Machine-learning estimates, not calculations

ML-estimated r2SCAN+rVV10 run on CrB-type NiB(111)/orthorhombic Pd3Te2(010) interface finished: work of separation = 2.11 J m-2
ML-estimated r2SCAN+rVV10 run on P4/mbm Mo3B2(201) on P6/mmm AlB2(10-11) finished: work of separation = 4.09 J m-2
ML-estimated r2SCAN+rVV10 run on body-centered cubic K(110)/monoclinic Nb2Se(100) interface finished: work of separation = 0.68 J m-2
ML-estimated r2SCAN+rVV10 run on cubic V3Si(100)/MAX-phase V2GaC(0001) interface finished: work of separation = 4.95 J m-2
ML-estimated r2SCAN+rVV10 run on monoclinic BaTi2O5(10-1)/rhombohedral KErS2(10-14) interface finished: work of separation = 1.15 J m-2
ML-estimated r2SCAN+rVV10 run on 3C-Ag(100)/orthorhombic ScAlN2(100) [wurtzite (11-20)] interface (remark: this method failed a lab check: work of separation) finished: work of separation = 1.23 J m-2
ML-estimated r2SCAN+rVV10 run on cubic Sc3InN(110)/tetragonal MnIr(110) interface finished: work of separation = 2.97 J m-2
ML-estimated r2SCAN+rVV10 run on Fm-3m Ac(111) on Pnma CaH2(001) (remark: this method failed a lab check: work of separation) finished: work of separation = 1.04 J m-2
ML-estimated r2SCAN+rVV10 run on cubic Nb3Pt(110)/tetragonal VNi3(001) interface finished: work of separation = 4.6 J m-2
ML-estimated r2SCAN+rVV10 run on rhombohedral B6P(10-11)/monoclinic InTaO4(010) interface finished: work of separation = 2.11 J m-2
ML-estimated r2SCAN+rVV10 run on cubic C(111)/cubic InSb(111)A interface finished: work of separation = 2.96 J m-2
ML-estimated r2SCAN+rVV10 run on Pm-3m PaIr3(111) on R-3 ZnSnF6(01-12) (remark: this method failed a lab check: work of separation) finished: work of separation = 1.09 J m-2
ML-estimated r2SCAN+rVV10 run on C11b TaNi2(001)/orthorhombic Nb2C(100) interface finished: work of separation = 4.26 J m-2
ML-estimated r2SCAN+rVV10 run on Pnma SrHfO3(010) on Fd-3m ZnRh2O4(110) finished: work of separation = 1.92 J m-2
ML-estimated r2SCAN+rVV10 run on cubic TiC(100)/A15 W(100) interface finished: work of separation = 4.49 J m-2
ML-estimated r2SCAN+rVV10 run on TiAl(101) on top of Mo-terminated SrMoO3(001) (remark: this method has passed no lab check, and failed one on pairs that react) finished: work of separation = 3.07 J m-2
ML-estimated r2SCAN+rVV10 run on tetragonal MoO2(100)/cubic ZrRu(100) interface finished: work of separation = 3.63 J m-2
ML-estimated r2SCAN+rVV10 run on Pm-3m SrTl(110) on I41md NbAs(103) finished: work of separation = 1.5 J m-2
ML-estimated r2SCAN+rVV10 run on orthorhombic Ir2Si(100)/tetragonal ZrAl3(001) interface finished: work of separation = 5.28 J m-2
ML-estimated r2SCAN+rVV10 run on cubic TmAu(110)/hexagonal Co(0001) interface finished: work of separation = 3.27 J m-2
ML-estimated r2SCAN+rVV10 run on face-centered cubic Au(111)/tetragonal CuAl2(110) interface finished: work of separation = 2.54 J m-2
ML-estimated r2SCAN+rVV10 run on trigonal Ti2O(0001)/hexagonal Nb5N6(0001) interface finished: work of separation = 2.74 J m-2
ML-estimated r2SCAN+rVV10 run on Cmcm NbB(111) on C2/m NbAs2(10-1) finished: work of separation = 2.38 J m-2
ML-estimated r2SCAN+rVV10 run on P63/mmc C(0001) on Fm-3m ScS(100) finished: work of separation = 0.38 J m-2